Predictions of a model fitted to DFT for possibly hypothetical materials (not calculations):

According to ML-r2SCAN, a Tc<sub>3</sub>In electrode on Al<sub>2</sub>O<sub>3</sub> (remark: a learned potential made the glass) has a unrelaxed work of separation of 0.77 J/m².

At the ML-r2SCAN level, Be3Bi on amorphous HfSiO4 with 7 O/nm² between them (remark: a learned potential made the glass) shows a unrelaxed work of separation of 2.25 J/m².